Gd5Si3O12N in P63/m, at 300 K by ML-r2SCAN => monoisotopic lattice thermal conductivity 1.92 W/mK
ZnSe/GaAs1−xPx (x = 0.3125) heterostructure grown on In0.125Ga0.875As(001) by ML-HSE06 + spin-orbit coupling (remark: this method failed a lab check) => conduction band discontinuity ΔEc (positive if higher in the second layer) 0.00 eV
Pnma GeS(001) on Pn-3m Cu2O(110), fit 2 by ML-r²SCAN+rVV10 with HSE06 band edges => valence band discontinuity ΔEv (positive if higher in the film) -0.06 eV
Cs3Ca2Cl7 in I4/mmm by ML-r²SCAN+rVV10 => static k value 7.3
MnNb2B2 in P4/mbm by ML-r2SCAN => plasma energy ħω_p 3.18 eV
amorphous Si96B4 oxide by ML-r2SCAN (remark: a learned potential made the glass) => static relative permittivity 3.73
β-AlxIn1−xGaO3 (x = 0.75)/β-(AlxGa1−x)2O3 (x = 0.25) heterostructure grown on β-AlGaO3(010) by an ML model of a dielectric-dependent hybrid + spin-orbit coupling (remark: this method failed a lab check) => conduction band discontinuity ΔEc (positive if higher in the second layer) 0.02 eV
glassy Al-Se-Ge (33 at.% Se and 9 at.% Ge, balance Al) by ML-r²SCAN+rVV10 (remark: a learned potential made the glass) => Young's modulus E 66 GPa